According to ML-r2SCAN+rVV10 shifted to the HSE06 gap, monoclinic Cs2Ag2PdBr6 (#12) has a birefringence at 589 nm of 0.41. According to ML-r2SCAN+rVV10, tetragonal Bi2Cu2CeO4C2 (#139) has a volume of 14.4 Å³ per atom. According to ML-DFT-HSE06, rhombohedral ScSbSe3 (#160) has an electronic polarisability of 23.9 Å³ per formula unit. At the ML-DFT-r2SCAN level, tetragonal Mg2Pd2Be (#127) shows a density of 5.92 g/cm³.